# Properties predicted by machine learning for known or invented materials

1. C29H33BBiO2P (P1, #1): ML-r²SCAN+rVV10 effective mass of a hole (m*_h) 11.2 m_e
2. Mn3PdF8 (manganese palladium fluoride) (R-3, #148): ML-r²SCAN+U+rVV10 effective mass of a hole (m*_h) 6.0 m_e